SrNd2Nb2O9 (space group #36), neutral Vac_Sr, Sr-rich regime | ML-r2SCAN | unrelaxed formation energy E_f 11 eV
Rh3Bi2Zn (space group #123) | ML-r2SCAN | ratio of bulk modulus to shear modulus 4.0
DyY2O4Br (space group P4/mmm) | ML-r2SCAN | ratio of bulk modulus to shear modulus 2.1
Ca6FeMg (space group I4/mmm) | ML-r2SCAN | elastic stiffness C11 38 GPa